Estimated by a model fitted to DFT

W(110)/LiGaO₂(010) (β-NaFeO2 structure) / estimated r²SCAN+rVV10 (remark: this method failed a lab check: a work of adhesion's change between two substrates) / work of separation: 2.25 J/m²
Ti(0001)/NbB(010) (CrB structure) / estimated r²SCAN+rVV10 (remark: this method has passed no lab check, and failed one on pairs that react) / work of separation: 4.64 J/m²
AlGaN₂(110) (Pmc2₁) [wurtzite (10-10)] on a Ca₂ZnN₂(110) (I4/mmm) substrate / estimated r²SCAN+rVV10 / work of separation: 1.38 J/m²
CuS₂(110) (Pa-3) on a BP(110) (F-43m) substrate / estimated r²SCAN+rVV10 (remark: this method failed a lab check: work of separation) / work of separation: 1.39 J/m²
Ti₆Ge₅(110) (Ibam) on a Mg(0001) (P6₃/mmc) substrate / estimated r²SCAN+rVV10 / work of separation: 2 J/m²
Nb₅N₆(10-12) (P6₃/mcm) on a TiSe(10-10) (P6₃/mmc) substrate / estimated r²SCAN+rVV10 / work of separation: 1.29 J/m²
Pna21 ZnCl2(100) on R-3m LaCuO2(01-12) / estimated r²SCAN+rVV10 / work of separation: 1.08 J/m²
Al(001)/IrO₂(101) (rutile structure) / estimated r²SCAN+rVV10 (remark: this method has passed no lab check, and failed one on pairs that react) / work of separation: 4.76 J/m²
TaO₂(101) (P4₂/mnm) on a Cu₃Sn(100) (Pmmn) substrate / estimated r²SCAN+rVV10 / work of separation: 1.88 J/m²
TmAu(111) (Pm-3m) on a BAs(110) (F-43m) substrate / estimated r²SCAN+rVV10 (remark: this method failed a lab check: work of separation) / work of separation: 2.14 J/m²
Po(100) (Pm-3m) on a HfIr₃(111) (Pm-3m) substrate / estimated r²SCAN+rVV10 / work of separation: 2.22 J/m²
HgPo(100) (Fm-3m) on a ScAlCO(01-12) (R-3m) substrate / estimated r²SCAN+rVV10 (remark: this method failed a lab check: work of separation) / work of separation: 1.02 J/m²
Cu₃Al(021) (Pmmn) on an Ag(111) (Fm-3m) substrate / estimated r²SCAN+rVV10 / work of separation: 2.45 J/m²
Nb₂Se(100) (C2/m) on a Co(0001) (P6₃/mmc) substrate / estimated r²SCAN+rVV10 / work of separation: 2.92 J/m²
Ca(111)/SnO₂(101) (rutile structure) / estimated r²SCAN+rVV10 (remark: this method failed a lab check: a work of adhesion's change between two substrates) / work of separation: 4.07 J/m²
Ag(100) (Fm-3m) on a TiSi₂(001) (Cmcm) substrate / estimated r²SCAN+rVV10 / work of separation: 2.06 J/m²
TiAl(101) on PdCoO2(01−12) (delafossite structure) / estimated r²SCAN+rVV10 (remark: this method has passed no lab check, and failed one on pairs that react) / work of separation: 3.55 J/m²
Pt₅Se₄(001) (P2₁/c) on a ZnS(110) (F-43m) substrate / estimated r²SCAN+rVV10 (remark: this method failed a lab check: work of separation) / work of separation: 0.61 J/m²
CoSi(100) (P2₁3) on a Nb₃Al₂C(100) (P4₁32) substrate / estimated r²SCAN+rVV10 / work of separation: 3.53 J/m²
MgV₂O₆(001) (C2/m) on a BaH₂(011) (Pnma) substrate / estimated r²SCAN+rVV10 / work of separation: 1.02 J/m²
Mo₃Ge(100) (Pm-3n) on a ScTaO₄(010) (P2/c) substrate / estimated r²SCAN+rVV10 (remark: this method failed a lab check: work of separation) / work of separation: 1.67 J/m²
K₂PtCl₄(001) (P4/mmm) on a HfO₂(100) (Pca2₁) substrate / estimated r²SCAN+rVV10 / work of separation: 0.28 J/m²
TaN(10-10) (P-6m2) on a Zn₂V₂O₇(110) (C2/m) substrate / estimated r²SCAN+rVV10 (remark: this method failed a lab check: work of separation) / work of separation: 0.82 J/m²
Pmmn Cu3Al(100) on R-3c NaNO3(0001) / estimated r²SCAN+rVV10 (remark: this method failed a lab check: work of separation) / work of separation: 1.17 J/m²